## triclinic Gd1 O6 Sr1 Ti1 V1 in P-1
ML-DFT-r2SCAN results
predicted band gap: 0.3 eV

## Nb3Te4/H-terminated diamond(111) metal-semiconductor junction
ML-r²SCAN with HSE06 band edges results
remark: this method failed a lab check
electron barrier: 4.8 eV